Machine-learning estimates, not calculations

ML-predicted r²SCAN+rVV10 predicts that the cubic TaN(100)/TiRu(110) interface has an interface separation energy of 3.47 J/m².
ML-predicted r²SCAN+rVV10 predicts that the Co2AlSi2(0001)/CdCl2(0001) interface (remark: this method failed a lab check: work of separation) has an interface separation energy of 0.26 J/m².